| Crystal | Symmetry | System | Method | Remark | Result |
|---|---|---|---|---|---|
| orthorhombic B2WO6 | Aea2, #41 | - | ML-r²SCAN+U | - | estimated band-gap energy 3.17 eV |
| orthorhombic Sm2Rh2Cu | Immm, #71 | - | ML-r²SCAN, quasi-harmonic to first order | - | r2SCAN-calculated average linear thermal expansivity at room temperature 11.6 ×10⁻⁶ K⁻¹ |
| amorphous (Hf0.6Sn0.32Si0.08)O2 | - | - | ML-r²SCAN+rVV10 | a learned potential made the glass | mass per unit volume 7.92 g cm⁻³ |
| AuPd/a-Al2O3 stack, interfacial oxygen 7 nm⁻² | - | - | ML-r2SCAN | a learned potential made the glass; this method failed a lab check | effective work function 6.49 eV |
| Ca3U2Pa4Sn6 | Immm | - | ML-r2SCAN | - | estimated band-gap energy 0.00 eV |
| cubic SrTm2Hf2ZrN6 | F-43m, #216 | - | ML-r2SCAN | 4f levels left out | estimated band-gap energy 0.00 eV |
| TiRhSi | Pnma | (210) surface | ML-r2SCAN | - | WF 4.57 eV |
| Ru(0001) on BN(0001) (layered boron nitride structure) | - | - | ML-r²SCAN+rVV10 | this method failed a lab check | W_sep 0.66 J m⁻² |
| LaSc0.5In0.5O3/NaTaO3 heterojunction on PbSnO3(001) | - | - | an ML model of a dielectric-dependent hybrid + SOC | this method failed a lab check | conduction-band edge of NaTaO3 above that of LaSc0.5In0.5O3 -2.48 eV |
| rock salt-structured KBr(001)–Au(111) interface | - | - | ML-r²SCAN+rVV10 with HSE06 band edges | - | n-type barrier height 3.19 eV |
| orthorhombic Cu2CdGeS4(010) with a tetragonal HgI2(001) overlayer | - | - | ML-r²SCAN+rVV10 | this method failed a lab check | W_sep 0.25 J m⁻² |
| Er/ZnTe(110) | - | - | ML-r2SCAN | - | interfacial energy per unit area (γ_int) -2.08 J m⁻² |
| ZrCr2 on InP(001) | - | - | ML-r2SCAN | - | interfacial energy per unit area (γ_int) -0.55 J m⁻² |
| N6I6 | P21/c | (001) surface | ML-r²SCAN+rVV10 | - | surface energy per unit area 0.13 J m⁻² |
| Ag8Al7PbP15S | Cm | (310) surface | ML-r2SCAN | - | surface energy per unit area 0.72 J m⁻² |
| tetragonal tin | I41/amd, #141 | single titanium impurity atom | ML-r2SCAN | - | solution enthalpy referenced to the pure solute element 0.63 eV |